None of the values below was calculated or measured; each is a machine-learned estimate of what the named method would yield. Some random noise has been added.

The surrogate HSE06 value of the attachment energy (one extra neutral interstitial joining a neutral cluster, positive if bound) for one Li atom in an interstitial position trapped by a single Si4V defect in germanium is 1.26 eV.
The sequential binding energy (energy with which the preformed neutral cluster holds one further neutral interstitial) that surrogate HSE06 assigns to the dopant-decorated vacancy Ga3V in silicon with an extra Ni atom between lattice sites attached is 2.0 eV.
According to surrogate HSE06, the pairwise binding energy for a substitutional Be atom in the first coordination shell of a single Mo interstitial in germanium (remark: all defects neutral) equals about 2.1 eV.
With exchange and correlation described by surrogate HSE06, the neutral binding energy (referenced to the two isolated neutral defects, positive if pairing is favoured) for Zn substituting for Si paired with Be substituting for Si at nearest-neighbour distance in silicon is 1.3 eV.
In this work, the trapping energy (energy released when the neutral cluster binds one more neutral interstitial) for an extra Zr atom between lattice sites attached to a vacancy with one Mg on neighbouring lattice sites in Si (Fd-3m) at the surrogate HSE06 level is 3.07 eV.
Next is one Ag atom in an interstitial position next to the Nb_i defect in Si (remark: all defects neutral), where surrogate HSE06 puts the defect-pair binding energy at about 0.7 eV.
